These calculated values have been blurred a little, so none is exact.

As for Mg on Ti's site next to Mg on Ti's site in tetragonal SrTiO3 (I4/mcm) (remark: sensitive to the host's soft mode; the perfect host can distort, which the reference lacks; the host may rearrange around Mg_Ti–Mg_Ti(0); the host may rearrange around Mg_Ti–Mg_Ti(-2)), the transition level above valence band (0/-2) with approximate DFT-r2SCAN comes out at -0.1 eV.
The entry for a titanium substitutional on hafnium neighboring a vacancy on the hafnium sublattice (Ti_Hf–V_Hf) in ferroelectric orthorhombic HfO₂ (remark: the host may rearrange around Ti_Hf–v_Hf(0); the host may rearrange around Ti_Hf–v_Hf(-1); Ti_Hf–v_Hf can rearrange into a lower defect) records the approximate PBE0 transition level above valence band (0/-1) as 1.71 eV.
Result for a sulfur substitutional on oxygen neighboring a silicon substitutional on gallium (S_O–Si_Ga) in beta-Ga₂O₃ (No. 12) (remark: S_O–Si_Ga(+7) may not be converged; S_O–Si_Ga(+5) has rearranged away from the named sites; S_O–Si_Ga(+5) may not be converged; the host may rearrange around S_O–Si_Ga(+5); the host may rearrange around S_O–Si_Ga(+7)), approximate DFT-HSE06 level, transition level above valence band (+7/+5): about 0.6 eV.
Checked the approximate DFT-HSE06 transition level above valence band (+1/0) for Ge on Si's site next to Mg on Si's site in 4H-SiC (P63mc) and got 0.7 eV.
Density functional theory with approximate PBE0 puts the transition level above valence band (-2/-3) for Si on Zr's site next to Ti on Zr's site in monoclinic ZrO2 (P21/c) (remark: some electrons of Si_Zr–Ti_Zr(-2) may be the host's own; some electrons of Si_Zr–Ti_Zr(-3) may be the host's own) at 5.1 eV.
Next is a silver substitutional on zinc neighboring a fluorine substitutional on oxygen (Ag_Zn–F_O) in B4 ZnO, where approximate DFT-HSE06 puts the transition level above valence band (+1/0) at 1.00 eV.
Q: What is the approximate DFT-HSE06 transition level above valence band (+1/0) for a carbon substitutional on boron neighboring a vacancy on the nitrogen sublattice (C_B–V_N) in h-BN (remark: C_B–v_N can rearrange into a lower defect)? A: 2.14 eV.
At the approximate DFT-HSE06 level, the transition level above valence band (+2/0) for silicon on the hafnium site neighboring a vacancy on the oxygen sublattice (Si_Hf–V_O) in zircon-type HfSiO₄ is about 3.77 eV.
